As₄Hf₂NbNi₂Pt₂ [Pm] by ML-HSE06 -> estimated band gap 0.0 eV
Bi2HgSe4 [R-3m] by ML-r2SCAN and r2SCAN+rVV10 -> ion-clamped dielectric constant 15
1L ZrNCl on a Pt(100) electrode by ML-r2SCAN+rVV10 -> work of separation without relaxation 0.4 J/m2
tetragonal PbTiO₃(100)/V₂GaC(0001) by ML-r2SCAN+rVV10 (remark: this method failed a lab check) -> work of separation 3.1 J/m2
1L GaS on an Ir(100) electrode by ML-r2SCAN+rVV10 with HSE06 band edges (remark: this method failed a lab check) -> electron injection barrier 1.0 eV
Mo₃N₂NaO₂(1 0 -1) surface [P2₁/m] by ML-r²SCAN -> E_vac − EF 3.3 eV
Cu₂NiO₄Sn [R3m] by ML-r2SCAN+U -> effective mass of electrons 0.5 m₀
Hf3As [Cmcm] by ML-r²SCAN -> K0 135 GPa
CoGaO₃ [R3c], at 300 K by ML-r2SCAN+U -> isotopically pure lattice thermal conductivity 28 W/m-K
GaO₃Y [Cmcm] by ML-r²SCAN -> formation enthalpy -3.0 eV per atom
Ge3SiS8 [P-4m2], (112) surface by ML-r²SCAN -> E_vac − E_VBM 6.1 eV
largely disordered Ta3Ni on amorphous HfO2 with 2 O/nm² between them by ML-r²SCAN (remark: a learned potential made the glass) -> ideal work of separation with unrelaxed surfaces 3.5 J/m2
Ba2TiO2S2 [P21/m] by ML-r²SCAN (remark: without LO-TO splitting) -> highest optical phonon frequency at Γ 745 cm⁻¹
Ca2AgZnBi4 [I-4m2], Ag and Zn on each other's sites, charge: 0 by ML-r2SCAN+rVV10 -> swap energy ΔE_swap for two nearby atoms 0.1 eV
CaCu₂K₄O₄ [P4₁2₁2] by ML-r2SCAN+U (remark: without LO-TO splitting) -> highest optical phonon frequency at Γ 667 cm⁻¹
Ni₃Rh₄ [Cm] by ML-r²SCAN -> K0 235 GPa
Co₆LaY₂ [P6/mmm] by ML-r²SCAN -> K0 97 GPa
Ag₂TaZn [Pmma] by ML-r²SCAN -> estimated band gap 0.0 eV
C₆H₄ClNO₃ [P2₁/c] by ML-r2SCAN+rVV10 (remark: without LO-TO splitting) -> highest optical phonon frequency at Γ 3167 cm⁻¹
PbHfO₃/Ca₀.₅Pb₀.₅Zr₀.₅Hf₀.₅O₃ on SrHfO₃(001) by an ML model of a dielectric-dependent hybrid + spin-orbit coupling (remark: this method failed a lab check) -> valence band offset of PbHfO₃ with respect to Ca₀.₅Pb₀.₅Zr₀.₅Hf₀.₅O₃ -0.2 eV
Cs3MgNi3RuSe8 [P2] by ML-HSE06 -> estimated band gap 1.1 eV
Al₄GaN₅(1 2 0) surface [I-4] by ML-r²SCAN -> E_vac − E_VBM 5.7 eV
AlPSZn [Cc] by ML-r2SCAN+D4 -> K0 82 GPa
amorphous SiO₂/HfO₂ gate stack with 75% Y–25% Nb oxide dipole layer by ML-r²SCAN (remark: a learned potential made the glass; this method failed a lab check; the HfO2 is largely crystalline) -> threshold voltage shift ΔVth -0.28 V
Se(10-10) covered by Rb₂TeCl₆(110) by ML-r2SCAN+rVV10 with HSE06 band edges -> valence band offset of Rb₂TeCl₆ with respect to Se -1.6 eV
CrGaMnS [F-43m] by ML-r²SCAN -> plasma frequency 3.3 eV
Li₃GaF₆ (trilithium hexafluorogallate) [P2₁/c] by ML-r²SCAN -> hole eff. mass 13 m₀
Y2Se3 [Fddd], V on Y's site by ML-r2SCAN+rVV10 with HSE06 band edges (remark: further charges may be stable) -> acceptor ionization energy (0/-1) 1.3 eV
largely disordered Tc3Zr on amorphous ZrO2 with 2 O/nm² between them by ML-r²SCAN (remark: a learned potential made the glass) -> ideal work of separation with unrelaxed surfaces 3.9 J/m2
Ni₃Se₂(10-11)/Bi₂O₂Se(112) Schottky contact by ML-r2SCAN+rVV10 with HSE06 band edges (remark: this method failed a lab check) -> electron injection barrier -0.3 eV
N₆TiY₉ [R-3m] by ML-r²SCAN -> K0 98 GPa
CdS (cadmium(II) sulfide) [P6₃mc], (11-20)-oriented surface by ML-r²SCAN -> specific surface energy 0.4 J/m2